Surrogate-model predictions for real and hypothetical materials (not simulated directly)

Crystal & Space group & Theory & Remark & Result \\
\hline
amorphous As30Ge11Se59 & - & ML-r2SCAN & a learned potential made the glass & ε$_s$ 10 \\
orthorhombic BaPbSb$_4$O$_8$ & Imm2 & ML-r2SCAN & - & m$_h$ 2.1 m0 \\
HfCo3 on amorphous ZrO2 with 7 O/nm² between them & - & ML-r2SCAN & a learned potential made the glass; this method failed a lab check & effective work function 4.2 eV \\
amorphous bismuth aluminum hafnium oxide (Al/(Bi+Al+Hf) = 0.15, Hf/(Bi+Al+Hf) = 0.14) & - & ML-r2SCAN+rVV10 & a learned potential made the glass & Young modulus 57 GPa \\